Learned estimates of DFT results for possibly hypothetical materials:

We ran ML-r2SCAN, over all directions on BeSiAs₂ (space group I-42d, #122) and found that its electron effective mass m* is 0.36 m_0. When Na₄La₄TeSe₃O₄ (space group Cc, #9) is calculated with ML-r²SCAN, the electron effective mass m* is 1.23 m_0. When B2CS (space group P-4m2) is calculated with ML-r2SCAN+rVV10, the electron effective mass m* is 0.31 m_0. When K₂Cs₂PuSe₄ (space group C2/m, #12) is calculated with ML-r2SCAN+rVV10, the electron effective mass m* is 11.0 m_0. We ran ML-r²SCAN on Li2SO4 (space group Cmcm) and found that its electron effective mass m* is 0.61 m_0. When RbHgGaF₆ (space group P312, #149) is calculated with ML-r²SCAN, the electron effective mass m* is 0.77 m_0. When Ta₃NbFe₄O₁₆ (space group P-1, #2) is calculated with ML-r2SCAN+U, the electron effective mass m* is 10.2 m_0. We ran ML-r2SCAN+U on Li₂Ba₃O₆ (space group P-1, #2) and found that its electron effective mass m* is 1.24 m_0. We ran ML-r²SCAN on SrCaF4 (space group I41/amd) and found that its electron effective mass m* is 0.57 m_0. We ran ML-r2SCAN+rVV10 on Fr₃KZn₂Cl₈ (space group P-3m1, #164) and found that its electron effective mass m* is 0.41 m_0. We ran ML-r2SCAN+rVV10 on CsNa₂Ag₃SbAs (space group R-3m, #166) and found that its electron effective mass m* is 0.244 m_0. When Li2MgZnP2O8 (space group C2/c) is calculated with ML-r²SCAN, the electron effective mass m* is 0.54 m_0. When Rb₃Ac₂PuS₆ (space group C2/m, #12) is calculated with ML-r2SCAN+rVV10, the electron effective mass m* is 24.3 m_0. We ran ML-r2SCAN+U+rVV10 on Cs₃Mn₂I₂Cl₅ (space group Pna2₁, #33) and found that its electron effective mass m* is 3.5 m_0. We ran ML-r²SCAN on Zn8TeS7 (space group P21/c) and found that its electron effective mass m* is 0.195 m_0. When Sr₁₂Mg₃Mn₁₀B₂O₃₈ (space group Cmce, #64) is calculated with ML-r2SCAN+U, the electron effective mass m* is 7.8 m_0. We ran ML-r2SCAN+rVV10 on Cr15Ta16TeO88 (space group R3m) and found that its electron effective mass m* is 4.1 m_0. When Tl₂HfSeS₂ (space group P2₁/m, #11) is calculated with ML-r2SCAN+rVV10, the electron effective mass m* is 0.71 m_0. When CsKAu₄P₂ (space group P1, #1) is calculated with ML-r2SCAN+rVV10, the electron effective mass m* is 0.32 m_0. We ran ML-r2SCAN+rVV10 on Al₁₂Sb₃AsSe₁₂ (space group P-42m, #111) and found that its electron effective mass m* is 0.38 m_0. When Pb₂Fe₂Se₅ (space group P4₁2₁2, #92) is calculated with ML-r²SCAN, the electron effective mass m* is 5.1 m_0. When Ca₁₂Bi₇Ge₁₂SbS₄₈ (space group R-3, #148) is calculated with ML-r2SCAN, without spin-orbit coupling, over all directions, the electron effective mass m* is 1.30 m_0. We ran ML-r²SCAN on Rb₂LaYPt₂O₆ (space group P-1, #2) and found that its electron effective mass m* is 0.80 m_0. When TlHgAsS₃ (space group Cmce, #64) is calculated with ML-r2SCAN+rVV10, the electron effective mass m* is 0.51 m_0.